Surrogate-model predictions

We ran ML-r2SCAN+rVV10 on NbAs(101) [I41md] deposited on In(110) [I4/mmm] and found that its work of separation is 1.86 J m⁻². When Mg(0001) on YTaO4(−111) is calculated with ML-r2SCAN+rVV10 (remark: this method failed a lab check: a work of adhesion's change between two substrates), the work of separation is 0.71 J m⁻². We ran ML-r2SCAN+rVV10 on Fe4N(110) [Pm-3m] deposited on ScAuSn(110) [F-43m] (remark: this method failed a lab check: work of separation) and found that its work of separation is 2.62 J m⁻². We ran ML-r2SCAN+rVV10 on CoAl(111) [Pm-3m] deposited on RbHoO2(10-14) [R-3m] (remark: this method failed a lab check: work of separation) and found that its work of separation is 1.5 J m⁻². We ran ML-r2SCAN+rVV10 on P63/mmc WS2(0001) on P-3m1 CaMg2Sb2(10-11) and found that its work of separation is 0.35 J m⁻². We ran ML-r2SCAN+rVV10 on CuAl(001) [C2/m] deposited on BaTiO3(100) [P4mm] (remark: this method failed a lab check: work of separation) and found that its work of separation is 2.37 J m⁻². We ran ML-r2SCAN+rVV10 on Zr2Ni(101) [I4/mcm] deposited on W(110) [Pm-3n] and found that its work of separation is 4.61 J m⁻². When CsCl(110) [Pm-3m] deposited on Rb2O(111) [Fm-3m] is calculated with ML-r2SCAN+rVV10, the work of separation is 0.25 J m⁻². When W(100) [Im-3m] deposited on Cu2GeTe3(010) [Imm2] is calculated with ML-r2SCAN+rVV10, the work of separation is 2.84 J m⁻². When PtSn2(111) [Fm-3m] deposited on W2C(010) [Pbcn] is calculated with ML-r2SCAN+rVV10, the work of separation is 2.59 J m⁻². When Ti2O(10-10) [P-3m1] deposited on RbAgO(101) [I4/mmm] is calculated with ML-r2SCAN+rVV10 (remark: this method failed a lab check: work of separation), the work of separation is 2.65 J m⁻². We ran ML-r2SCAN+rVV10 on Zn(0001) [P63/mmc] deposited on Ta2Se3(10-1) [P21/m] and found that its work of separation is 0.58 J m⁻². We ran ML-r2SCAN+rVV10 on PtGe2(010) [Pnnm] deposited on Mn2Au(110) [I4/mmm] and found that its work of separation is 2.21 J m⁻². We ran ML-r2SCAN+rVV10 on P63/mmc Pt2B(10-10) on I41/a SrAu2O4(110) (remark: this method failed a lab check: work of separation) and found that its work of separation is 3.05 J m⁻². We ran ML-r2SCAN+rVV10 on Ti5Al2C3(0001) [R-3m] deposited on ZnCN2(110) [I-42d] (remark: this method failed a lab check: work of separation) and found that its work of separation is 2.15 J m⁻². When Ta(111) [Im-3m] deposited on LaPt2(100) [Fd-3m] is calculated with ML-r2SCAN+rVV10, the work of separation is 3.85 J m⁻².